Neural-network predictions (not first-principles results):

With ML-r²SCAN+U, with HSE06's ε∞, we obtain for Mn11Ta4O21 (P-3c1, No. 165) a total (electronic + ionic) dielectric constant of 17.7.
Calculations on Gd2ScInCu4O8 (P-42m, No. 111) with ML-r²SCAN+U and HSE06 yield a total (electronic + ionic) dielectric constant of 12.3.
With ML-DFT-r2SCAN, we obtain for Ra2ZnTeO6 (Fm-3m, No. 225) a total (electronic + ionic) dielectric constant of 18.2.
With ML-DFT-r2SCAN, we obtain for LiZnPO4 (Pna21) a total (electronic + ionic) dielectric constant of 5.49.
Calculations on LiSbSiO5 (Pnnm, No. 58) with ML-r²SCAN and HSE06 yield a total (electronic + ionic) dielectric constant of 7.9.
With ML-HSEsol, we obtain for Al5As3Te3 (Cm, No. 8) a total (electronic + ionic) dielectric constant of 9.9.
With ML-DFT-r2SCAN, we obtain for Ba8V12Bi4S33O11 (P1) a total (electronic + ionic) dielectric constant of 16.0.
Calculations on distrontium diborate (P212121, No. 19) with ML-DFT-r2SCAN yield a total (electronic + ionic) dielectric constant of 7.5.
Calculations on Rb8In2O7 (P21/c, No. 14) with ML-r²SCAN+U and HSE06 yield a total (electronic + ionic) dielectric constant of 9.7.
With ML-r²SCAN+U and HSE06, we obtain for Ag2MgMnO4 (P2/m) a total (electronic + ionic) dielectric constant of 10.5.
With ML-DFT-r2SCAN, we obtain for ordered Ge0.5Si0.5N (Pna21, No. 33) a total (electronic + ionic) dielectric constant of 10.3.
Calculations on calcium metavanadate (C2/c, No. 15) with ML-r²SCAN+U and HSE06 yield a total (electronic + ionic) dielectric constant of 6.8.
Calculations on Fr2KFeF6 (Fm-3m, No. 225) with ML-r²SCAN+U and HSE06 yield a total (electronic + ionic) dielectric constant of 7.7.
With ML-DFT-r2SCAN, we obtain for Zn7Ga14Ge10N32 (Pm, No. 6) a total (electronic + ionic) dielectric constant of 10.3.
With ML-r²SCAN and r²SCAN+rVV10, we obtain for Al2GeTe (I-42d, No. 122) a total (electronic + ionic) dielectric constant of 12.3.
Calculations on neodymium borate (Pm-3m, No. 221) with ML-DFT-r2SCAN yield a total (electronic + ionic) dielectric constant of 34.9.
Calculations on K6MoPd2O8 (Immm, No. 71) with ML-r²SCAN+U, with HSE06's ε∞ yield a total (electronic + ionic) dielectric constant of 9.0.
Calculations on SrMoON2 (Pna21, No. 33) with ML-r²SCANh yield a total (electronic + ionic) dielectric constant of 29.9.
Calculations on Bi4As2Se3 (P-3m1) with ML-r²SCANh yield a total (electronic + ionic) dielectric constant of 137.
Calculations on Cu4Zr7S16 (Pccn) with ML-r²SCANh yield a total (electronic + ionic) dielectric constant of 21.4.
Calculations on Mg3Zn3Cr2O12 (P21/c, No. 14) with ML-DFT-r2SCAN yield a total (electronic + ionic) dielectric constant of 12.2.
Calculations on Mg3Ga2N4 (C2/m, No. 12) with ML-r²SCANh yield a total (electronic + ionic) dielectric constant of 13.7.
Calculations on SrCaSn2O6 (R-3) with ML-r²SCAN+U and HSE06 yield a total (electronic + ionic) dielectric constant of 10.2.
Calculations on KTbS2 (R-3m, No. 166) with ML-r²SCAN and r²SCAN+rVV10 yield a total (electronic + ionic) dielectric constant of 11.1.
Calculations on Fr2SiAs2 (Ibam, No. 72) with ML-r²SCAN and r²SCAN+rVV10 yield a total (electronic + ionic) dielectric constant of 10.4.
With ML-PBEsol+U, we obtain for NaBa7Co2Ti3Nb3O24 (R3m) a total (electronic + ionic) dielectric constant of 62.7.
With ML-r²SCAN and r²SCAN+rVV10, we obtain for Ca2GeS4 (Pnma, No. 62) a total (electronic + ionic) dielectric constant of 8.0.
Calculations on KAgS2O7 (P-1, No. 2) with ML-r²SCAN and HSE06 yield a total (electronic + ionic) dielectric constant of 6.9.
Calculations on Ag3PO4 (R3c) with ML-DFT-r2SCAN yield a total (electronic + ionic) dielectric constant of 10.4.
With ML-r²SCAN+U and HSE06, we obtain for Cs2(TeO3)F2 (Pnma) a total (electronic + ionic) dielectric constant of 6.50.
Calculations on BaMg2F6 (P-31m, No. 162) with ML-DFT-r2SCAN yield a total (electronic + ionic) dielectric constant of 6.7.
With ML-r²SCAN and r²SCAN+rVV10, we obtain for SrSe2F10 (C2/c, No. 15) a total (electronic + ionic) dielectric constant of 7.4.